Neural-network predictions for possibly hypothetical materials

crystal & symmetry & case & theory & remark & result \\
\hline
monolayer BiOI on Ir(111) & - & - & ML-r²SCAN+rVV10 & - & unrelaxed work of separation 0.59 J/m² \\
Hf$_{0.73}$Mg$_{0.2}$Ta$_{0.07}$O$_{0.734}$N$_{0.734}$ glass & - & - & ML-r²SCAN with HSE06's shift & a learned potential made the glass; this method failed a lab check & estimated Tauc gap 3.27 eV \\
amorphous Si21Ge10Ga58S11 & - & - & an ML model of a learned potential & - & density 4.32 g/cm³ \\
MoAu2B4 & P-3m1 & (0001) surface & ML-DFT-r2SCAN & - & surface energy 0.93 J/m2 \\
N1 O2 Sn1 Y1 & P3m1 & - & ML-DFT-r2SCAN & - & shear modulus 85 GPa \\
F6 Na1 Rb2 Yb1 & R$\bar{3}$ & point defect Cr$_\text{Yb}$ & ML-DFT-HSE06 & further charges may be stable & transition level above valence band (0/-1) 5.13 eV \\
ordered Mg$_{0.25}$Cd$_{0.75}$Cl$_2$ & R$\bar{3}$m & - & ML-DFT-HSE06 & - & estimated band gap 5.08 eV \\
Al2 As3 Ga1 & Cc & point defect As$_\text{Ga}$ & ML-DD-RSH-CAM & further charges may be stable & transition level above valence band (+1/0) 1.14 eV \\
Br4 F2 Pu1 Rb2 & C2/m & - & ML-r²SCAN+rVV10 & - & hole mass 2.60 m_e \\
C2/m Al2O3(100) on P42/mnm MgSb2O6(001), fit 3 & - & - & ML-r²SCAN+rVV10 & this method failed a lab check & work of separation 1.65 J/m² \\
crystalline Nb3TiN4 on amorphous Al2O3 & - & - & ML-DFT-r2SCAN & a learned potential made the glass; this method failed a lab check & effective work function 3.77 eV \\
WPd4Pt4 & I4/mmm & (001) surface & ML-DFT-r2SCAN & - & work function 4.91 eV \\
O3 Pa1 Sr1 & Pm$\bar{3}$m & - & ML-DFT-HSE06 & - & estimated band gap 0.42 eV \\
niobium in aluminum at 850 K & - & - & ML-DFT-r2SCAN & - & free energy of segregation to grain boundaries -0.36 eV \\
Ca2ZnSb2 & Ibam & Sb vacancy & ML-DD-RSH-CAM & further charges may be stable & transition level above valence band (+1/0) 0.55 eV \\
Cs1 Se5 Si1 Tl1 & I4/mcm & point defect V$_\text{Se}^{×}$, Se-rich & ML-DFT-r2SCAN & - & formation energy 0.49 eV \\
Fm$\bar{3}$m sodium sulfide (110) deposited on P$\bar{3}$1m barium antimonate (10$\bar{1}$1) & - & - & ML-r²SCAN+rVV10 & this method failed a lab check & work of separation 0.97 J/m² \\
SrBi2O4 & Pnma & Sr and Bi on each other's sites, charge: 0 & ML-DFT-r2SCAN & - & energy to exchange two nearby atoms 0.94 eV \\
Na4Ge2Sb2O7 & R-3m & - & ML-r²SCAN+U & - & hole mass 1.16 m_e \\
Ga1 Si1 Sr1 & P6$_3$/mmc & - & ML-DFT-r2SCAN & - & resistivity at 300 K 88 μΩ cm \\
(SnO$_2$)$_{0.468}$(ZnO)$_{0.287}$(WO$_3$)$_{0.181}$(Ga$_2$O$_3$)$_{0.064}$ glass & - & - & ML-r²SCAN+rVV10 & a learned potential made the glass & density 6.34 g/cm³ \\
Mg12 O21 Sn4 Ta2 & Pnma & point defect V$_\text{O}$ & ML-DFT-HSE06 & further charges may be stable & transition level above valence band (+1/0) 1.52 eV \\
Bi3O2 & P-3m1 & - & ML-DFT-r2SCAN & - & bulk modulus 45.7 GPa \\
Hf1 Hg2 O6 Pd1 & Fm$\bar{3}$m & - & ML-r²SCAN+rVV10 & - & bulk modulus 205 GPa \\